Neural-network predictions for known or invented materials

FAuCoAl2 (P4/mmm) was studied in ML-r²SCAN, where its volume equals 13.1 Å^3/atom. HgK2 (P63/mmc) was studied in ML-r²SCAN, where its Poisson's ratio equals 0.321.